Estimated by a model fitted to DFT

[surrogate r2SCAN+rVV10] Ba₃GeO (010) on a LiBr (100) substrate: work per unit area to separate the interface into two free surfaces = 0.64 J/m²
[surrogate r2SCAN+rVV10] NaCl (110) on a ScPdSb (110) substrate: work per unit area to separate the interface into two free surfaces = 0.52 J/m²
[surrogate r2SCAN+rVV10] I41/amd YSi2(001) on P4/mmm MnIr(110): work per unit area to separate the interface into two free surfaces = 3.87 J/m²
[surrogate r2SCAN+rVV10] Ag (111)/Si-ended FeSi-type CoSi (111) (remark: this method has passed no lab check, and failed one on pairs that react): reversible work per unit area to separate the interface into two free surfaces = 2.37 J/m²
[surrogate r2SCAN+rVV10] Nb₂Se (001) on a BaI₂ (101) substrate (remark: this method failed a lab check: work of separation): work per unit area to separate the interface into two free surfaces = 0.49 J/m²
[surrogate r2SCAN+rVV10] Fd-3m Bi2Ru2O7(100) on P4/nmm HfSiS(001): work per unit area to separate the interface into two free surfaces = 1.18 J/m²
[surrogate r2SCAN+rVV10] Fd-3m YRh2(100) on I4/mcm Ta2B(001): work per unit area to separate the interface into two free surfaces = 4.45 J/m²
[surrogate r2SCAN+rVV10] HoTl (111) on a TiSb₂ (112) substrate: work per unit area to separate the interface into two free surfaces = 2.35 J/m²
[surrogate r2SCAN+rVV10] Mo₂B (001) on a HfSiS (001) substrate: work per unit area to separate the interface into two free surfaces = 2.83 J/m²
[surrogate r2SCAN+rVV10] TiAl (101)/TiAl-ended antiperovskite-type Ti₃AlC (001) (remark: this method has passed no lab check, and failed one on pairs that react): reversible work per unit area to separate the interface into two free surfaces = 3.11 J/m²
[surrogate r2SCAN+rVV10] Pm-3m SrHg(111) on Pm-3m ScPt(111): work per unit area to separate the interface into two free surfaces = 2.04 J/m²
[surrogate r2SCAN+rVV10] Ta (110)/ZrO₂ (111) (baddeleyite type) (remark: this method failed a lab check: a work of adhesion's change between two substrates): reversible work per unit area to separate the interface into two free surfaces = 2.31 J/m²
[surrogate r2SCAN+rVV10] YbHg (110) on a CaPtO₃ (110) substrate (remark: this method failed a lab check: work of separation): work per unit area to separate the interface into two free surfaces = 4.08 J/m²
[surrogate r2SCAN+rVV10] MgB₂ (0001) on a Cd (0001) substrate: work per unit area to separate the interface into two free surfaces = 1.78 J/m²
[surrogate r2SCAN+rVV10] Nb₅Si₃ (110) on a Ti (0001) substrate: work per unit area to separate the interface into two free surfaces = 4.88 J/m²
[surrogate r2SCAN+rVV10] Al (111) on a TmN (100) substrate (remark: this method failed a lab check: work of separation): work per unit area to separate the interface into two free surfaces = 1.71 J/m²